ML-r²SCAN gives rhombohedral Li2PuNb3I14 in R3m an electron effective mass of 6.7 m_e.

ML-r²SCAN gives the monoclinic Cu64PtRh7(1 0 0) surface in C2/m a surface energy per unit area of 1.69 J m⁻².

ML-HSE gives Fe3Al7N10 in R3m a predicted electronic band gap of 1.50 eV.

ML-r²SCAN predicts that Nb30W70 metallic glass (remark: a learned potential made the glass) has a material density of 15.25 g cm⁻³.

ML-HSE gives tetragonal CaLaSc2Fe3NiO13 in I4mm a predicted electronic band gap of 0.00 eV.

ML-r2SCAN with hybrid band edges gives the amorphous Be0.7La0.3O1.15/InGaAs2 insulator-semiconductor interface (remark: a learned potential made the glass; this method failed a lab check) a barrier height for electrons going from InGaAs2 to Be0.7La0.3O1.15 of 3.30 eV.

ML-r2SCAN+rVV10 gives tetragonal CuBe2AlTe4 in I-4 an incompressibility of 61 GPa.

ML-r²SCAN gives the orthorhombic Ag2SiS3(1 0 0) surface in Cmc2_1 (from the bulk band edges) a valence band maximum below the vacuum level of 5.78 eV.

ML-r2SCAN+rVV10 with HSE06 band edges gives R-3m B(01-12) on R-3m AgInO2(01-12) a barrier height for holes going from B to AgInO2 of 1.39 eV.

ML-r2SCAN+rVV10, quasi-harmonic to first order gives Lu3MnGa2Cu3SiSe8 in Amm2 a r²SCAN orientation-averaged coefficient of linear thermal expansion at room temperature of 11.3 ppm/K.

ML-r²SCAN gives Ca5In2Sb2P4 in Pbam an incompressibility of 48.2 GPa.

ML-r²SCAN gives monoclinic Al2Fe2C3 in C2/m a shear modulus G of 90 GPa.